Properties predicted by machine learning for materials that may not exist (not simulated directly).

| compound | space group | method | predicted band gap [eV] |
|---|---|---|---|
| GaSb4Te7 | P4mm | ML-r²SCAN+rVV10 | 0.00 |